crystal & space group & case & functional & remark & (0/-) thermodynamic transition level above the valence band edge [eV] \\
\hline
WS$_{2}$ (tungsten disulfide) & P6$_{3}$/mmc & $\mathrm{Ho_{W}}$ & ML-r2SCAN+rVV10 with HSE06 band edges & further charges may be stable; 4f levels left out & 0.2 \\
Li2 S1 Se2 Si1 & Cmc2$_{1}$ & $\mathrm{Ga_{Si}}$ & ML-r2SCAN+rVV10 with HSE06 band edges & further charges may be stable & 1.0 \\
Bi2 S1 Te2 & R$\bar{3}$m & $\mathrm{N_{S}}$ & ML-r2SCAN+rVV10 with HSE06 band edges & further charges may be stable & 0.0 \\
Ag1 Bi1 Ca1 Te3 & P2$_{1}$/m & $\mathrm{Ca_{Bi}}$ & ML-r2SCAN+rVV10 with HSE06 band edges & further charges may be stable & 0.0 \\